Neural-network predictions for known or invented materials (not simulated directly)

Within ML-r2SCAN+rVV10 shifted to the HSE06 gap, Rb4TlCl5 (I4/m) is found to have a birefringence (λ = 589 nm) of 0.0097.